Estimated by a model fitted to DFT

## zinc-blende ZnSe [F-43m], nearest-neighbour configuration of the Y_Zn substitutional defect and one O atom in place of a host Se atom
surrogate HSE06 results
pair binding energy at total charge +1: 0.44 eV

## tetragonal ZrO2, Ti_i carrying total charge +2
ML-predicted HSE06 results
activation energy for migration: 2.25 eV

## TaN, vacancy-assisted B on Ta sites (with V_Ta), WC-type
ML-r2SCAN results
migration barrier: 3.31 eV

## A-La2O3, complex of titanium on the lanthanum site and an extra, interstitial hydrogen atom
surrogate HSE06 results
remark: shallow levels aren't counted
position of the -1/-2 level above the VBM: 4.69 eV

## monoclinic HfO2, complex of the Cu interstitial and a single Hf vacancy at nearest-neighbour separation
ML-HSE06 results
complex binding energy, v_Hf(-4) + Cu_i(+2) → v_Hf–Cu_i(-2): 4.4 eV

## ZnTe [F-43m], W atom at an interstitial site in charge state +2, zinc-blende
ML-r2SCAN results
hopping barrier for long-range diffusion: 1.19 eV

## GaAs [F-43m], +2 state of interstitial Ta atoms, zinc-blende
estimated HSE06 results
kinetic barrier to long-range diffusion: 1.85 eV

## theta-Al2O3, complex of Ta at a site normally held by Al and a single K interstitial at nearest-neighbour separation
surrogate HSE06 results
binding energy (Fermi level at the conduction band's bottom): 1.52 eV

## alpha-quartz SiO2 [P3221], C_Si substitution next to lithium substituting for silicon
surrogate HSE06 results
binding energy with the Fermi level at the valence band's top: 1.22 eV

## SiGe, ordered as zinc blende (the real alloy is random), extra, interstitial Na atom beside O on the Si site
surrogate HSE06 results
remark: shallow levels aren't counted
(0/-1) level measured from the valence band maximum: 0.68 eV

## 3C-GaP, first-neighbour pair formed by Si occupying one Ga site and a single Se atom replacing P
ML-predicted HSE06 results
remark: shallow levels aren't counted
transition level above valence band (+2/0): 2.01 eV

## rutile SnO2 [P42/mnm], one C atom in place of a host O atom and a single Nb atom replacing Sn on neighbouring sites
ML-predicted HSE06 results
remark: shallow levels aren't counted
location of ε(0/-1) above the valence band edge: 2.84 eV

## wurtzite GaN [P63mc], B_Ga-C_i complex
surrogate HSE06 results
remark: shallow levels aren't counted
+2/+1 level, VBM-referenced: 1.5 eV

## C [Fd-3m], sulfur substituting for carbon next to a beryllium interstitial
ML-HSE06 results
binding energy of the complex formed via S_C(0) + Be_i(0) → S_C–Be_i(0): 1.63 eV

## Hf0.5Zr0.5O2 in hafnia's polar orthorhombic form, with Hf and Zr in alternate (001) planes, single Hf atom replacing O next to substitutional B on the Hf site
ML-estimated HSE06 results
binding energy for B_Hf(-1) + Hf_O(+2) → B_Hf–Hf_O(+1): 3.53 eV

## wurtzite AlN, Fe_Al-Ge_Al complex
surrogate HSE06 results
remark: shallow levels aren't counted
+1/0 ionization level above the VBM: 2.77 eV

## 2H-MoS2 [P63/mmc], single Ca atom replacing Mo with a single C atom replacing Mo as its nearest neighbour
ML-estimated HSE06 results
complex binding energy for total charge -1: 1.5 eV

## 4H-SiC, zinc substituting for silicon paired with a nitrogen atom at an interstitial site
ML-estimated HSE06 results
binding energy (positive if they attract) (Zn_Si(-2) + N_i(0) → Zn_Si–N_i(-2)): 0.39 eV

## tetragonal SrTiO3, nearest-neighbor pair of silicon replacing a titanium atom and manganese in place of one titanium atom
ML-HSE06 results
remark: shallow levels aren't counted
depth of the +1/0 level below the CBM: 2.59 eV

## silicon, In at a site normally held by Si in the first coordination shell of substitutional Zn on the Si site
ML-predicted HSE06 results
remark: shallow levels aren't counted
thermodynamic charge transition level (0/-1) from the valence band: 0.51 eV

## HfSiO4 [I41/amd], Te_i in the 0 charge state, zircon-type
ML-predicted r2SCAN results
migration enthalpy: 0.34 eV

## 2H-WSe2, La substituting for W immediately neighbouring one Al atom in place of a host W atom
ML-estimated HSE06 results
pair binding energy for a Fermi level at mid-gap: 0.58 eV

## ZrSiO4 [I41/amd], Ge_Zr-Lu_Zr complex
estimated HSE06 results
defect-pair binding energy for Ge_Zr(0) + Lu_Zr(-1) → Ge_Zr–Lu_Zr(-1): 0.11 eV

## 2H-WS2 [P63/mmc], single Zn atom replacing W in the first coordination shell of Ta substituting for W
surrogate HSE06 results
binding energy with pair and constituents neutral: 0.34 eV

## InGaZnO4 [P2/m], substitutional niobium on the zinc sublattice paired with an extra, interstitial hydrogen atom, an ordered alloy
ML-HSE06 results
remark: shallow levels aren't counted
thermodynamic charge transition level (+3/+2) from the valence band: 2.29 eV

## fluorite CaF2, substitutional N on the F sublattice paired with a H interstitial
ML-HSE06 results
remark: shallow levels aren't counted
+1/0 level relative to the VBM: 2.53 eV

## anatase TiO2 [I41/amd], Hf on Ti's site next to Hf on Ti's site
ML-HSE06 results
pair binding energy at total charge 0: -0.05 eV

## rhombohedral LaAlO3 [R-3c], P on La's site next to W on Al's site
surrogate HSE06 results
reaction energy gain for P_La(0) + W_Al(+1) → P_La–W_Al(+1): 1 eV

## Al, B_Al-V_Al pair, fcc
ML-predicted r2SCAN results
migration enthalpy: 1.22 eV

## bixbyite Y2O3, Al on Y's site next to I on O's site
ML-predicted HSE06 results
remark: shallow levels aren't counted
energy of the +1/-1 transition above the valence band top: 4.81 eV

## bixbyite In2O3, nearest-neighbor pair of interstitial oxygen and carbon at an oxygen site
estimated HSE06 results
binding energy (positive if they attract) (C_O(+4) + O_i(0) → C_O–O_i(+4)): 3.01 eV

## InP [F-43m], I migration by the vacancy mechanism, zinc-blende, on P's site, paired with a vacancy of P, charge -1
ML-estimated r2SCAN results
diffusion barrier: 2.57 eV